| Formula | Symmetry | Case | Theory | Remark | Result |
|---|---|---|---|---|---|
| tetragonal TaAs(103)/TiO₂(112) (I4₁/amd) | - | - | ML-r2SCAN+rVV10 | - | shortest distance across 1.98 Å |
| NiRhSn | Amm2 | - | ML-DFT-r2SCAN | - | Debye temperature 329 K |
| ZrNi4Te2 | P42/mnm | - | ML-DFT (LDA) | - | volume 15.2 Å³/atom |
| Cr₃O₈Sr₂ | P1̄ | absolute temperature 300 K | ML-r2SCAN+U | - | frequency below which heat is carried (90%) 181 cm-1 |
| Ba₁₅Bi₃Hf₇SbSe₂₃ | P1 | - | ML-DFT-r2SCAN | - | vibrational free energy (100 K) 10.9 meV/atom |
| CuOY₃ | Cmcm | - | ML-DFT-r2SCAN | - | plasmonic quality −ε1/ε2 at 633 nm 0.35 |
| CaIn₈Pt₄ | I4/mmm | - | ML-DFT-r2SCAN | - | colour CIELAB (L*) 81.1 |
| C6H6AuN3O2 | Pc | - | ML-r2SCAN+rVV10 shifted to the HSE06 gap | - | onset of direct absorption at 10 per μm 4.01 eV |
| AsBa₂Ir | P3m1 | - | ML-r2SCAN+rVV10 | - | Debye temperature 116 K |
| Be2Ti3O8 | C2/m | at 300 K | ML-DFT-r2SCAN | - | frequency below which heat is carried (90%) 247 cm-1 |
| Ti₀.₇₇Bi₀.₂₃O₁.₈₉ glass | - | - | ML-r2SCAN+rVV10 | a learned potential made the glass | mean coordination of the cations 5.77 |
| B₃Ga₂Sb | P4/mmm | - | ML-DFT-r2SCAN | - | reflectance (450 nm) 57.2 % |
| C₁₂H₈CuBe₁₀ | P2₁/c | - | ML-r2SCAN+rVV10 | - | magnetisation 0.014 T |
| Fe16TcOs4Pt19Rh4 | Cm | - | ML-DFT-r2SCAN | - | lead of parallel spins over the best other order -10 meV per magnetic atom |
| Ba₃Ca₅Mo₈S₂₄ | P222 | - | ML-r2SCAN+U shifted to the HSE06 gap | - | refractive index at 589 nm 3.25 |
| Pt₂RhSc₂Zn | Ibam | - | ML-DFT-r2SCAN | - | colour CIELAB (L*) 79.5 |
| cubic PtSn₂(110)/tetragonal FePt(001) | - | - | ML-r2SCAN+rVV10 | - | contact potential -0.16 eV |
| LaMoO₆Sr₂ | P1̄ | - | ML-r2SCAN+U shifted to the HSE06 gap | - | refractive index at long wavelengths 2.15 |
| Mn₂Ti₁₃ | P1̄ | - | ML-DFT-r2SCAN | - | states at the Fermi level 0.90 per eV per atom |
| CdNTe₂ | Amm2 | - | ML-DFT-r2SCAN | - | states at Fermi level with spin-orbit coupling 0.245 per eV per atom |
| CsLiGa2Sb8 | Pmn21 | - | ML-r2SCAN+rVV10 | - | magnetic moment 0.000 μB/atom |
| La₈P₃S₅ | R3̄m | - | ML-r2SCAN+rVV10 | - | lowest plasma frequency 4.20 eV |
| C₃La₂W₂ | C2/m | - | ML-DFT-r2SCAN | - | interband ε2 (2 eV) 13.9 |
| CrFeO₃₂Sr₃₀ | Pmmm | - | ML-r2SCAN+U | - | distance to the next valence band of its spin 0.217 eV |
| RuTeV₂ | R3m | - | ML-DFT-r2SCAN | - | interband ε2 (0.5 eV) 38.1 |
| GeMgPt₃ | P4mm | - | ML-DFT-r2SCAN | - | interband ε2 (1.5 eV) 32.1 |
| InTe₅Y₅ | R3̄c | - | ML-r2SCAN+rVV10 | - | Poisson ratio 0.243 |
| Y3Al3Ga3Ag2Au16 | I41md | - | ML-DFT-r2SCAN | - | interband ε2 (0.75 eV) 68 |
| SrZn3S4 | I-42m | Ti on Zn's site, in the growth that favours it most | ML-r2SCAN with HSE06 band edges | further charges may be stable | formation energy with Fermi level at valence band top (charge +1) -1.12 eV |
| GaO₄Ta | Pbcn | absolute temperature 300 K | ML-DFT-r2SCAN | - | frequency below which heat is carried (90%) 229 cm-1 |
| Ga₂PSY₄ | P2/m | - | ML-DFT-r2SCAN | - | interband ε2 (1.25 eV) 15.9 |
| AsIr₅Sn₆ | Immm | - | ML-DFT-r2SCAN | - | transverse sound speed 2.19 km/s |